Estimated by a model fitted to DFT

crystal	space group	system	method	remark	result
quartz-type GeO2	-	nearest-neighbor pair of sodium substituting for germanium and substitutional indium on the germanium sublattice	ML-estimated HSE06	shallow levels aren't counted	+1/0 level, VBM-referenced 1.3 eV
diamond cubic Si	-	nearest-neighbor pair of a Be_i interstitial and substitutional Zr on the Si sublattice	surrogate HSE06	-	complex binding energy, Zr_Si(0) + Be_i(0) → Zr_Si–Be_i(0) 0.46 eV
wurtzite AlN	-	As on the N site paired with a Mn atom occupying an Al site	ML-HSE06	-	energy gain upon As_N(0) + Mn_Al(0) → As_N–Mn_Al(0) 1.03 eV
Al2O3	C2/m	Li migration by the vacancy mechanism, θ-phase, on Al's site, paired with a vacancy of Al, charge -5	ML-HSE06	-	migration enthalpy 2.22 eV